{"formula": "Mg5V10S12O18", "sg": "#5", "xc": "ML-HSE06 hybrid DFT", "birefringence Δn": 0.529}
{"formula": "Zr3Cr6Ge8P4", "sg": "C2/m", "xc": "ML-r2SCAN meta-GGA", "density of electronic states at εF [per eV per atom]": 0.368}